Surrogate-model predictions

bixbyite In2O3 (Ia-3), Li on In's site next to interstitial O / ML-predicted DFT-HSE06 (remark: shallow levels aren't counted) / transition level above valence band (+1/0) 0.75 eV
wurtzite AlN (P63mc), vacancy of Al next to interstitial K / estimated DFT-HSE06 (remark: shallow levels aren't counted) / transition level above valence band (+1/0) 1.18 eV
monoclinic HfO2 (P21/c), Re–Si defect pair (Re_Hf–Si_Hf) / estimated DFT-HSE06 (remark: shallow levels aren't counted) / transition level above valence band (-3/-4) 5.51 eV
ordered Hf0.5Zr0.5O2 (Pc), Na–Ti defect pair (Na_Zr–Ti_Hf), an ordered alloy / surrogate DFT-HSE06 (remark: shallow levels aren't counted) / transition level above valence band (0/-1) 0.92 eV